Output of a DFT surrogate for known or invented materials (not calculations)

ML-r²SCAN+rVV10 with HSE06 band edges gives Na2Se(111) [Fm-3m]/ZnO(10-10) [P6_3mc] a valence-band offset (Na2Se minus ZnO) of 0.62 eV. ML-r²SCAN+rVV10 with HSE06 band edges predicts that CaSb2O6(11-20) [P-31m]/ZnSiN2(010) [Pna2_1] has a valence-band offset (CaSb2O6 minus ZnSiN2) of -1.82 eV. ML-r²SCAN+rVV10 with HSE06 band edges gives Al4CO4(110) [Cmc2_1]/GeO2(100) [P4_2/mnm] a valence-band offset (Al4CO4 minus GeO2) of 1.52 eV. ML-r²SCAN+rVV10 with HSE06 band edges predicts that Fd-3m MgAl2O4(100) on Fm-3m Mg2Sn(110), fit 2 has a valence-band offset (MgAl2O4 minus Mg2Sn) of -5.17 eV. ML-r²SCAN+rVV10 with HSE06 band edges gives C2/c SrGa4O7(110) on Immm Rb2PtS2(011) a valence-band offset (SrGa4O7 minus Rb2PtS2) of -2.47 eV. ML-r²SCAN+rVV10 with HSE06 band edges gives SrSb2O6(10-12) [P-31m]/Li2Te(111) [Fm-3m] a valence-band offset (SrSb2O6 minus Li2Te) of -3.30 eV. ML-r²SCAN+rVV10 with HSE06 band edges predicts that BaTiSi3O9(0001) [P-6c2]/TiO2(110) [P4_2/mnm] has a valence-band offset (BaTiSi3O9 minus TiO2) of -0.17 eV. ML-r²SCAN+rVV10 with HSE06 band edges predicts that CdSiAs2(110) [I-42d]/BP(111)B [F-43m] has a valence-band offset (CdSiAs2 minus BP) of 0.02 eV. ML-r²SCAN+rVV10 with HSE06 band edges predicts that MgAl2O4(111) [Fd-3m]/BaSnF6(11-20) [R-3] has a valence-band offset (MgAl2O4 minus BaSnF6) of 4.30 eV. ML-r²SCAN+rVV10 with HSE06 band edges gives KF(100) [Fm-3m]/NdAlO3(10-14) [R-3c] (remark: 4f levels left out) a valence-band offset (KF minus NdAlO3) of -2.43 eV. ML-r²SCAN+rVV10 with HSE06 band edges gives YScO3(001) [Pnma]/Bi12GeO20(110) [I23] a valence-band offset (YScO3 minus Bi12GeO20) of -0.25 eV. ML-r²SCAN+rVV10 with HSE06 band edges gives ZnCl2(010) [Pna2_1]/AlGaN2(100) [Pmc2_1] [wurtzite (11-20)] a valence-band offset (ZnCl2 minus AlGaN2) of -1.43 eV. ML-r²SCAN+rVV10 with HSE06 band edges predicts that Pnma CaTiO3(001) on Fd-3m ZnAl2O4(110) has a valence-band offset (CaTiO3 minus ZnAl2O4) of -0.21 eV. ML-r²SCAN+rVV10 with HSE06 band edges gives MgTiO3(01-12) [R-3]/TlCl(110) [Pm-3m] a valence-band offset (MgTiO3 minus TlCl) of -1.52 eV. ML-r²SCAN+rVV10 with HSE06 band edges predicts that BaCu2O2(100) [I4_1/amd]/GeSe(100) [Pnma] has a valence-band offset (BaCu2O2 minus GeSe) of -0.48 eV. ML-r²SCAN+rVV10 with HSE06 band edges predicts that BaMg2P2(0001) [P-3m1]/CaMoO4(101) [I4_1/a], fit 4 has a valence-band offset (BaMg2P2 minus CaMoO4) of 3.81 eV.